* non-crystalline (TiO2)0.718(Nb2O5)0.282: ML-r²SCAN+rVV10 (remark: a learned potential made the glass) material density 4.21 g/cm^3
* Ni(111)/HfGeO4(001) stack: ML-r²SCAN+rVV10 with HSE06 band edges barrier height ΦBn 2.09 eV
* largely disordered Lu3Ni on amorphous HfO2 with 4.5 O/nm² between them: ML-r²SCAN (remark: a learned potential made the glass) ideal work of separation with unrelaxed surfaces 4.33 J/m²
* In3Sc intermetallic [P6_3/mmc, #194]: ML-r²SCAN predicted band-gap energy 0.00 eV
* PaVI6 (protactinium vanadium iodide) [P-31m, #162]: ML-r²SCAN+U+rVV10 effective mass of electrons 9.8 m_0
* amorphous SiO2/HfO2 interface modified by an oxide layer of 50 at.% Ce and 50 at.% Sn on a cation basis: ML-r²SCAN (remark: a learned potential made the glass; this method failed a lab check; the HfO2 is largely crystalline) gate threshold voltage shift -0.310 V
* Mo3Ag [Pm-3n], Mo migration by the vacancy mechanism, path: the easiest: ML-r²SCAN on a learned potential's paths migration barrier Em 1.13 eV
* non-crystalline Ga6Se94: ML-r²SCAN+rVV10 (remark: a learned potential made the glass) material density 4.25 g/cm^3
* amorphous Zr36Y26Hf20Ti18 oxide: ML-r²SCAN+rVV10 (remark: a learned potential made the glass) material density 6.01 g/cm^3
* NH4CaBr3 [P2_1, #4]: ML-r²SCAN+rVV10 effective mass of electrons 0.37 m_0
* Mg3La contact to GaN(10-10): ML-r²SCAN energy per unit interface area -0.33 J/m²
* Al5GeP4(210) surface [I-4, #82]: ML-r²SCAN surface energy γ 0.85 J/m²
* BiSbTe4AsOs(110) surface [Imma, #74]: ML-r²SCAN E_vac − EF 4.53 eV
* SiW2(311) surface [Fd-3m, #227]: ML-r²SCAN surface energy γ 2.41 J/m²
* Pd2MnGe (palladium manganese germanide) [Fm-3m, #225]: ML-r²SCAN, quasi-harmonic to first order αV/3 at 300 K (r2SCAN) 17.2 ppm/°C
* TaTe4(100) on a NaInSe2(01-12) substrate: ML-r²SCAN+rVV10 with HSE06 band edges (remark: this method failed a lab check) barrier height ΦBn 0.30 eV
* monolayer GaSe on NbC(100): ML-r²SCAN+rVV10 work of separation without relaxation 0.57 J/m²
* MgTe(11-20) on top of V2O5(001): ML-r²SCAN+rVV10 (remark: this method failed a lab check) work of separation W_sep 0.73 J/m²
* Ti6O11 (titanium oxide) [P-1, #2]: ML-r²SCAN+U (remark: without LO-TO splitting) ω_max(Γ) 781 cm-1
* Sr2Si3O8(102) surface [P2_1, #4], from the bulk band edges: ML-r²SCAN VBM depth below vacuum 5.91 eV
* Sc2CdTe9PtW [P1], (100) surface: ML-r²SCAN+rVV10 E_vac − EF 5.14 eV
* Ti4Se (titanium selenide) [I-42d, #122]: ML-r²SCAN predicted band-gap energy 0.00 eV
* SrF2(111)/CuGaTe2(110): ML-r²SCAN+rVV10 with HSE06 band edges valence band lineup (film measured from the substrate) -5.38 eV
* TiB2 contact to GaSb(110): ML-r²SCAN with HSE06 band edges (remark: this method failed a lab check) barrier height ΦBn 0.27 eV
* amorphous SiO2/HfO2 interface modified by an oxide layer of 50 at.% Ti and 50 at.% Y on a cation basis: ML-r²SCAN (remark: a learned potential made the glass; this method failed a lab check; the HfO2 is largely crystalline) gate threshold voltage shift -0.182 V
* HfV2O7 [P63/mmc], (11-20) surface: ML-r²SCAN VBM depth below vacuum 8.53 eV
* K0.5Ag0.5NbO3/BaSnO3, coherently strained to (001)-oriented LaScO3: an ML model of a dielectric-dependent hybrid + spin-orbit coupling (remark: this method failed a lab check) valence band lineup (first layer measured from the second layer) 0.84 eV
* BeP (beryllium phosphide) [F-43m, #216], (110) face: ML-r²SCAN energy of adsorption of NH2 (r²SCAN meta-GGA) -0.56 eV
* Y3InO6 (yttrium indium oxide) [R-3, #148], (0001) face, from the bulk band edges: ML-r²SCAN VBM depth below vacuum 5.41 eV
* In3Nb3Sn intermetallic [R-3, #148]: ML-r²SCAN formation energy -0.05 eV per atom
* BAlN2 [Pmc2_1, #26]: ML-r²SCAN+rVV10 predicted band-gap energy 4.45 eV
* Sr2SnCrO6 (strontium tin chromium oxide) [P2_1/c, #14], (111) face, from the bulk band edges: ML-HSE VBM depth below vacuum 6.92 eV